Machine-learning estimates, not calculations

crystal; space group; case; method; remark; result
beta-Ga2O3; C2/m; Ge on Ga's site next to interstitial Cr; ML-HSE06 hybrid DFT; -; association energy for Ge_Ga^{1+} + Cr_i^{3+} → (Ge_Ga-Cr_i)^{4+} (positive if bound) -1.15 eV
rhombohedral perovskite lanthanum aluminate; -; complex of Mo replacing La and Si replacing Al; ML-estimated HSE06 hybrid DFT; shallow levels aren't counted; trap level Et − Ev (2+/3+) 2.37 eV
IGZO; P2/m, monoclinic; complex of Sn replacing Zn and a vacancy on the Ga sublattice, atomically ordered alloy; surrogate HSE06 hybrid DFT; -; association energy for neutral pair from neutral constituents (positive if bound) 4.48 eV
4H-silicon carbide; -; complex of Ga replacing Si and an interstitial Co atom; estimated HSE06 hybrid DFT; -; association energy for n-type limit, EF = Ec (positive if bound) 0.16 eV
rock-salt magnesium oxide; -; complex of Sn replacing Mg and an interstitial N atom; surrogate HSE06 hybrid DFT; shallow levels aren't counted; trap level Et − Ev (1+/2+) 1.79 eV
HZO; Pc, monoclinic; complex of C replacing Hf and W replacing Zr, atomically ordered alloy; estimated HSE06 hybrid DFT; shallow levels aren't counted; trap depth Ec − Et (6−/5−) 0.18 eV
SrTiO3; I4/mcm; P migration by the interstitial mechanism, tetragonal, charge -1; estimated HSE06 hybrid DFT; -; migration barrier 1.25 eV
monoclinic zirconia; -; complex of Ti replacing Zr and Ti replacing Zr; ML-estimated HSE06 hybrid DFT; -; association energy for Ti_Zr^{0} + Ti_Zr^{1+} → (Ti_Zr-Ti_Zr)^{1+} (positive if bound) 0.17 eV
zinc-blende gallium antimonide; -; diffusion of the Ti_Ga-V_Ga complex, singly positive; ML-predicted HSE06 hybrid DFT; -; migration barrier 1.89 eV
corundum alumina; -; diffusion of the Cu_Al-V_Al complex, net charge -4; estimated HSE06 hybrid DFT; -; migration barrier 2.28 eV
ZB gallium arsenide; -; complex of Si replacing As and an interstitial O atom; ML-predicted HSE06 hybrid DFT; -; association energy for neutral pair from neutral constituents (positive if bound) 0.37 eV
monoclinic HfO2; P21/c; Se on O's site next to Sn on Hf's site; estimated HSE06 hybrid DFT; -; association energy for Se_O^{2+} + Sn_Hf^{0} → (Se_O-Sn_Hf)^{2+} (positive if bound) 0.35 eV